Machine-learning estimates, not calculations

Compound	System	Functional	Binding energy (positive if they attract) (Fermi level at mid-gap) [eV]
zinc-blende CdTe	Be on Cd's site next to Cl on Te's site	ML-predicted HSE06	-0.03